Estimates, from a fitted model

# ML-estimated melting point [K]
La5Sn3, 1856
NaSiNO (R3m), 1599
Cs2 F6 Te1 (No. 225), 805
NiO$_{0.2925}$S$_{1.6575}$, 1113
Pb2I3F7, 553
Ca1 Cd3 F8, 1323
EuZrO0.15S2.85, 1727
H1 K3 S1, 906